| crystal | symmetry | case | theory | remark | result |
|---|---|---|---|---|---|
| NaCl(100)/GeSb2Te4(0001) junction | - | - | ML-r2SCAN+rVV10 | this method failed a lab check | work of separation 0.20 J/m² |
| Fe2AgPSe4 | I-42m, tetragonal | Se vacancy, defect formation energy minimized over growth conditions | ML-r2SCAN with HSE06 band edges | further charges may be stable | formation energy with Fermi level in mid gap 1.68 eV |
| Bi2GeTe4 | R-3m | Sb on Te's site | ML-DD-RSH-CAM | further charges may be stable | transition level above valence band (0/-1) 0.00 eV |
| PtSc2S4 | P4/ncc | S on Pt's site | ML-HSE06 | further charges may be stable | transition level above valence band (0/-1) 0.97 eV |
| amorphous Sn50C50 at 2.208 g/cm³ | - | - | ML-r2SCAN+rVV10 | a learned potential made the glass | formation energy 0.43 eV/atom |
| NiB4 | Pnnm, orthorhombic | neutral B vacancy, μ_B at the B-rich limit | ML-r2SCAN | - | formation energy 0.44 eV |
| Al14ScN15 | Cmc2_1, orthorhombic | - | ML-r2SCAN | - | hole mass 2.74 m_e |
| Si0.78125Ge0.21875/ZnSe0.6875Te0.3125 heterojunction (substrate: GaAs(110)) | - | - | ML-HSE06 + SOC | this method failed a lab check | electron barrier from the first layer into the second 0.42 eV |
| Mg2ZnS3 | Cmc21 | carriers: both | ML-HSE06 with spin-orbit coupling where it matters, averaged at 300 K, over all directions | - | mean hole mass in HSE06 1.50 mₑ |
| CdYNaCl6 | P-31c, trigonal | - | ML-r2SCAN+rVV10 | - | hole mass 5.0 m_e |
| (10-14) Ir2TaZr3 surface | R-3, rhombohedral | - | ML-r2SCAN | - | surface energy 2.14 J/m2 |
| Fe5Ga3 | I4/mcm | (112) surface | ML-RPBE | - | adsorption energy of C by RPBE 2.16 eV |